Neural-network predictions for real and hypothetical materials (not first-principles results).

crystal; space group; theory; adsorption energy of H by RPBE [eV]
InSnSe(20-25) surface; #166; ML-RPBE; 0.4